Estimated by a model fitted to DFT

We ran ML-r2SCAN+rVV10 on hexagonal InN (0001)A/trigonal Ge2As2Te5 (0001) and found that its work of separation is 1.1 J/m2.
We ran ML-r2SCAN+rVV10 on tetragonal CuInS2 (101)/GaSe (0001) (P63/mmc) and found that its work of separation is 0.2 J/m2.
We ran ML-r2SCAN+rVV10 on orthorhombic ZrSi (010)/orthorhombic Sc2S3 (001) (remark: this method failed a lab check: work of separation) and found that its work of separation is 0.9 J/m2.
We ran ML-r2SCAN+rVV10 on orthorhombic VB (010)/fcc Al (100) and found that its work of separation is 3.7 J/m2.
We ran ML-r2SCAN+rVV10 on Fdd2 Ba3P4(110) on Pna21 ZnCl2(010) and found that its work of separation is 1.1 J/m2.
We ran ML-r2SCAN+rVV10 on C15 LuIr2 (100)/tetragonal TiAl3 (112) and found that its work of separation is 4.2 J/m2.
We ran ML-r2SCAN+rVV10 on orthorhombic ZrPtGe (101)/orthorhombic HfSi (110) and found that its work of separation is 3.1 J/m2.
We ran ML-r2SCAN+rVV10 on Pnma LaAsTe(101) on Immm Rb2PtS2(011) and found that its work of separation is 0.4 J/m2.